Neural-network predictions (not calculations)

Compound  Functional  Remark  Result
In0.3125Al0.6875As0.5P0.5/Si1−xGex (x = 0.875) (substrate: Ge(001))  ML-HSE06 + SOC  this method failed a lab check  band offset CBM(Si0.125Ge0.875) − CBM(In0.3125Al0.6875As0.5P0.5) -0.06 eV
CdS1−xTex (x = 0.25)/HgxCd1−xS (x = 0.0625) (substrate: InP(110))  ML-HSE06 + SOC  this method failed a lab check  band offset CBM(Hg0.0625Cd0.9375S) − CBM(CdS0.75Te0.25) -0.14 eV
In0.0625Ga0.9375P/Cd0.25Mg0.75S on GaAs(001)  ML-HSE06 + SOC  this method failed a lab check  band offset CBM(Cd0.25Mg0.75S) − CBM(In0.0625Ga0.9375P) 0.07 eV
InxGa1−xAs (x = 0.8125)/GaAs1−xPx (x = 0.875) (substrate: GaAs(001))  ML-HSE06 + SOC  this method failed a lab check  band offset CBM(GaAs0.125P0.875) − CBM(In0.8125Ga0.1875As) 0.65 eV